Ba2Sn3H12C4O9 (#1) | ML-r²SCAN+rVV10 | effective electron mass in the c direction 1.60 mₑ
Cu3Be2O5 (#115) | ML-r²SCAN+U | effective electron mass in the c direction 9.9 mₑ
CsCdZn2(BO3)2F (P-31c) | ML-DFT (r2SCAN) | effective electron mass in the c direction 0.63 mₑ
Cs3In2GeBiSe6 (Pc) | ML-r²SCAN+rVV10 | effective electron mass in the c direction 0.64 mₑ
KAuUSe3 (#63) | ML-r²SCAN+rVV10 | effective electron mass in the c direction 3.9 mₑ
Ag4Ca3F10 (#139) | ML-DFT (r2SCAN) | effective electron mass in the c direction 0.96 mₑ
Ba3RuO6 (#14) | ML-DFT (r2SCAN) | effective electron mass in the c direction 4.5 mₑ
CdBeTe2 (#31) | ML-r²SCAN+rVV10 | effective electron mass in the c direction 0.51 mₑ
KSnGa (P63mc) | ML-r²SCAN+rVV10 | effective electron mass in the c direction 0.49 mₑ
K2SrMgGa2Te2O10 (#143) | ML-DFT (r2SCAN) | effective electron mass in the c direction 2.34 mₑ
Rb2CuTaSe4 (Fddd) | ML-r²SCAN+rVV10 | effective electron mass in the c direction 7.0 mₑ
K2PrCl5 (#62) | ML-r²SCAN+rVV10 | effective electron mass in the c direction 6.4 mₑ